Estimates for ideal, clean interfaces

formula; method; remark; work of separation [J/m²]
I4/mmm In(101) on Amm2 BaTiO3(100); ML-r²SCAN+rVV10; this method failed a lab check: work of separation; 0.7
Ti2GaC(0001)/FeRh(100) stack; ML-r²SCAN+rVV10; -; 4.27
OsP2(101)/SrS2(001) stack; ML-r²SCAN+rVV10; -; 2.08
PdCoO2(01-15)/GaSb(110) stack; ML-r²SCAN+rVV10; this method failed a lab check: work of separation; 1.81
Fm-3m PbSe(110) on I4/mmm Sr4P2O(110); ML-r²SCAN+rVV10; -; 0.81
CoAl(100)/YCuO2(10-10) stack; ML-r²SCAN+rVV10; this method failed a lab check: work of separation; 2.31
I4/mmm TiH2(101) on Pna21 MgSiN2(100); ML-r²SCAN+rVV10; this method failed a lab check: work of separation; 1.61
CdZnTe2(100) [zincblende (110)]/HgCdTe2(100) [zincblende (110)] stack; ML-r²SCAN+rVV10; -; 0.78
CaAg(010)/Ti3AlC2(0001) stack; ML-r²SCAN+rVV10; -; 2.01
Fm-3m Cs2ZrCl6(110) on F-43m TiNiSn(110); ML-r²SCAN+rVV10; -; 0.44
In(101)/V3Sb(110) stack; ML-r²SCAN+rVV10; -; 3.24
Fm-3m Fe3Si(100) on Fm-3m Pt(100); ML-r²SCAN+rVV10; -; 6.47
Ta2Ni(110)/V2C(010) stack; ML-r²SCAN+rVV10; -; 5.6
Pm-3n Nb3Te(111) on Fm-3m NbN(100); ML-r²SCAN+rVV10; -; 2.65
Ni(100)/ilmenite-type CaSnO3(10-14) stack; ML-r²SCAN+rVV10; this method failed a lab check: work of separation; 1.72
P63/mmc PtSb(10-10) on Cmc21 Bi2GeO5(100); ML-r²SCAN+rVV10; this method failed a lab check: work of separation; 0.36
film of Sr(001) on ZrO2(210) (polar orthorhombic hafnia type); ML-r²SCAN+rVV10; this method failed a lab check: a work of adhesion's change between two substrates; 1.33
film of Nb(110) on FeB-structured TiB(101); ML-r²SCAN+rVV10; this method has passed no lab check, and failed one on pairs that react; 5.25
Fe3O4(100)/Rb2Se(110) stack; ML-r²SCAN+rVV10; this method failed a lab check: work of separation; 0.77
P-6m2 ZrTe(10-11) on Fm-3m Pd(111); ML-r²SCAN+rVV10; -; 3.75
film of Pt(111) on FeB-structured TiSi(001); ML-r²SCAN+rVV10; this method has passed no lab check, and failed one on pairs that react; 4.68
Pm-3m LuMg(111) on P-3m1 TiTe2(0001); ML-r²SCAN+rVV10; -; 1.75
Ar(100)/Sr3SiO(010) stack; ML-r²SCAN+rVV10; -; 0.14
MnIr(110)/AlAs(110) stack; ML-r²SCAN+rVV10; this method failed a lab check: work of separation; 2.53